Learned estimates of DFT results for possibly hypothetical materials.

Task: estimate the ML-r2SCAN+rVV10 result for the BiTeS4(SH) bilayer (remark: this method failed a lab check).
Answer: interlayer separation energy 0.30 J/m^2

Q: What does ML-HSE06 give for ZnBeSi2N4 in I-4?
A: The estimated band gap is 4.8 eV.

Q: What does ML-r2SCAN+rVV10 and HSE06 give for RbNbSe2 (rubidium niobium selenide) in Fddd?
A: The static dielectric constant ε0 is 11.

Task: estimate the ML-r2SCAN+rVV10 result for Sr(001) deposited on Sb2O3(100) (valentinite structure) (remark: this method failed a lab check).
Answer: work of separation (WoS) 0.7 J/m^2

Task: estimate the ML-r2SCAN+rVV10 with HSE06 band edges result for a film of MnAs(10-10) on Rb2Se(111) (remark: this method failed a lab check).
Answer: electron barrier height 2.1 eV

Task: estimate the ML-r2SCAN+U+rVV10 result for Na7TiV8O32 (sodium titanium vanadium oxide) in P1.
Answer: estimated band gap 1.2 eV

Task: estimate the ML-r2SCAN+rVV10 result for Mg3Pd4Sb (magnesium palladium antimonide) in R-3m.
Answer: compression modulus 118 GPa

Q: What does ML-HSE06 give for amorphous Fe57Ti34La9 oxide (remark: a learned potential made the glass)?
A: The estimated Eg including tail states is 4.0 eV.

Q: What does ML-PBEsol give for the KCdPtTiO6 (110) surface in Fddd?
A: The specific surface energy is 0.8 J/m^2.

Task: estimate the ML-HSE06 + spin-orbit coupling result for the InAlP (In content 18.75%)–GaPSb (Sb content 18.75%) heterointerface grown on In0.125Ga0.875As(001) (remark: this method failed a lab check).
Answer: valence band discontinuity ΔEv (positive if higher in In0.1875Al0.8125P) -0.8 eV

Q: What does ML-r2SCAN give for Zn2Cr2Si3Ge3 in Cmmm?
A: The estimated band gap is 0.0 eV.

Q: What does ML-HSE06 give for the orthorhombic Mn3V2O8 (510) surface (from the bulk band edges)?
A: The ionization energy is 7.3 eV.